Predictions of a model fitted to DFT for real and hypothetical materials (not calculations)

ML-r2SCAN+U gives Cu(NO3)2 in P21/c a valence-band hole effective mass of 6 m_0. ML-r2SCAN+rVV10 gives C14H15NO2 in Aea2 a valence-band hole effective mass of 7 m_0. ML-r2SCAN+rVV10 gives Mn4CrI5 in C2/m a valence-band hole effective mass of 1.6 m_0. ML-r2SCAN gives La5LiS8 in I-4 a valence-band hole effective mass of 1.2 m_0. ML-r2SCAN+U predicts that Hf2(SeO4)3 in R-3 has a valence-band hole effective mass of 12 m_0. ML-r2SCAN gives BaSi2O5 in Pnma a valence-band hole effective mass of 6 m_0. ML-r2SCAN gives Li2Lu3AgF12 in Pnma a valence-band hole effective mass of 26 m_0. ML-r2SCAN gives SrHf4(AsO4)6 in R-3 a valence-band hole effective mass of 21 m_0. ML-r2SCAN+U gives BaSrSmFeO5 in Pnma a valence-band hole effective mass of 3.0 m_0. ML-r2SCAN+U predicts that MgZnMn2O6 in R3 has a valence-band hole effective mass of 4 m_0. ML-r2SCAN gives In2SiF6 in P63mc a valence-band hole effective mass of 3 m_0. ML-r2SCAN+rVV10 gives Sc4Ge4NO2F27 in Pm a valence-band hole effective mass of 22 m_0. ML-r2SCAN+rVV10 predicts that Pb6ZrTe8 in Fm-3m has a valence-band hole effective mass of 0.21 m_0. ML-r2SCAN predicts that Rb3YF6 in P21/c has a valence-band hole effective mass of 22 m_0. ML-r2SCAN predicts that TlKCO2 in P21/c has a valence-band hole effective mass of 1.9 m_0. ML-r2SCAN+rVV10 predicts that La2MgTe4 in I-4m2 has a valence-band hole effective mass of 0.7 m_0.